Machine-learning estimates, not calculations

Pa (110) on a HfSe3 (001) substrate by ML-predicted r2SCAN+rVV10 (remark: this method failed a lab check: work of separation) → work of interfacial separation 2.2 J/m2
MgS (100) on a LiF (100) substrate by ML-predicted r2SCAN+rVV10 → work of interfacial separation 0.4 J/m2
P4/mmm TiAl(101) on P6422 TaSi2(0001) by ML-predicted r2SCAN+rVV10 → work of interfacial separation 4.4 J/m2
SrMg2As2 (0001) on a CaCN2 (01-12) substrate by ML-predicted r2SCAN+rVV10 → work of interfacial separation 0.9 J/m2